Learned estimates of DFT results for known or invented materials:

FeY<sub>2</sub>Ge<sub>6</sub> (space group No. 164) was studied in ML-DFT-r2SCAN, where its interband contribution to ε<sub>2</sub> at 1.25 eV equals 38.1.
ScLaSb<sub>2</sub> (space group No. 166) was studied in ML-r²SCAN+rVV10, where its interband contribution to ε<sub>2</sub> at 1.25 eV equals 17.0.
Ac<sub>4</sub>Br<sub>5</sub>I (space group No. 12) was studied in ML-r²SCAN+rVV10, where its interband contribution to ε<sub>2</sub> at 1.25 eV equals 8.1.
SnCuHf<sub>4</sub>C<sub>2</sub> (space group No. 187) was studied in ML-DFT-r2SCAN, where its interband contribution to ε<sub>2</sub> at 1.25 eV equals 28.0.
Au<sub>2</sub>SrGeP (space group No. 107) was studied in ML-DFT-r2SCAN, where its interband contribution to ε<sub>2</sub> at 1.25 eV equals 14.1.
Bi<sub>2</sub>CuBa (space group No. 63) was studied in ML-DFT-r2SCAN, where its interband contribution to ε<sub>2</sub> at 1.25 eV equals 9.9.
Within ML-DFT-r2SCAN, Zr<sub>3</sub>HfSi<sub>2</sub>C<sub>2</sub> (space group No. 156) is found to have an interband contribution to ε<sub>2</sub> at 1.25 eV of 18.9.
SnAlPd<sub>2</sub>Sr (space group No. 129) was studied in ML-DFT-r2SCAN, where its interband contribution to ε<sub>2</sub> at 1.25 eV equals 19.8.